Read every value below as a machine-learned estimate of what the stated method would give, not as a calculation or measurement. Some random noise has been added.

The ML-estimated r2SCAN prediction for the segregation energy (negative when the best interface site is more stable than a site inside the semiconductor) of N substituting for Si at the interface between HfGa3 (relaxed from COD 1522705) and Si(110) (remark: an idealized interface) is about -2.6 eV.
Question: For Ag(001) on rock salt-type VC(001) with 1.4e15 Al atoms per square centimetre trapped beneath the film (remark: this method has passed no lab check, and failed one on pairs that react), what is the work of separation after relaxation in ML-estimated r2SCAN+rVV10? Answer: about 2.3 J/m2.
ML-estimated HSE06 pairwise binding energy for vanadium substituting for Ge paired with one Ag atom in an interstitial position at nearest-neighbour distance in germanium (remark: all defects neutral): 1.03 eV.
The short answer is that the ML-estimated HSE06 pair stabilization energy (energy saved by combining two neutral defects into a neutral complex) for the Zr interstitial immediately neighbouring a single Sc atom replacing In in crystalline InGaZnO4, with Ga and Zn ordered in rows is about 0.9 eV.
ML-estimated HSE06 incremental interstitial binding energy for a single Cu interstitial bound to the vacancy-dopant cluster Se3V in silicon (remark: all defects neutral): 2.2 eV.
Evaluating the bulk-to-interface segregation energy for substitutional B on the Ge site at the boundary between Ge(110) and a film of Zr5Si3 (remark: an idealized interface) with ML-estimated r2SCAN gives -0.2 eV.
The defect-defect binding energy obtained with ML-estimated HSE06 for a vacancy left by a missing Al atom and the Fe interstitial side by side in AlN (remark: all defects neutral) is 9.4 eV.
Question: For the N vacancy in the first coordination shell of Mo substituting for Al in AlN, what is the binding energy (cost of moving the two defects far apart, all species neutral) in ML-estimated HSE06? Answer: 1.1 eV.
System: rock salt-type LiF(001) covered first with 8.1e14 atoms/cm² of O and then with Rh(111) (remark: not checked against measurements); functional: ML-estimated r2SCAN; relaxed work of separation: 0.2 J/m².
Modelling a single SbGaV defect in Ge with ML-estimated HSE06, one finds that the total complex binding energy (summed formation energies of the neutral constituents minus that of the neutral cluster) is 2.5 eV.
We consider TiN(001) bonded to zinc blende-type SiC(110) with Zr at an areal density of 7.5 nm^-2 in between (remark: this method failed its lab check), for which the ML-estimated r2SCAN+rVV10 impurity-modified work of separation is about 3.0 J/m2.
The ML-estimated r2SCAN+rVV10 functional places the work of separation (relaxed, with the impurity staying on whichever surface gives the lower energy) for Cu(111)/N-ended TaN(10-12) (tungsten carbide structure) with C at an areal density of 11.7 nm^-2 between film and substrate (remark: this method has passed no lab check, and failed one on pairs that react) at about 2.28 J/m2.
Property: binding energy (cost of moving the two defects far apart, all species neutral); system: a vacant Si site and one Ta atom in place of a host Ge atom side by side in SiGe (F-43m); ML-estimated HSE06 value: 2.5 eV.
For reference, the ML-estimated r2SCAN segregation energy (minimum dopant energy over interface sites minus its energy within the semiconductor) for one Bi atom in place of a host Si atom placed at the TiSb (relaxed from COD 1531830)-on-Si(001) interface (remark: an idealized interface) is -1.1 eV.
At the ML-estimated r2SCAN level, the energy of segregation (dopant at the optimal interface site minus dopant in the semiconductor) for substitutional C on the Si site at the CuS2/Si(001) interface (remark: an idealized interface) is about -0.5 eV.
In this work, the interface segregation energy (referenced to the dopant inside the semiconductor, negative if the best interface site attracts it) for one Be atom in place of a host Ge atom at the buried interface of C49-TiSi2-covered Ge(001) (remark: an idealized interface) at the ML-estimated r2SCAN level is about -1.2 eV.
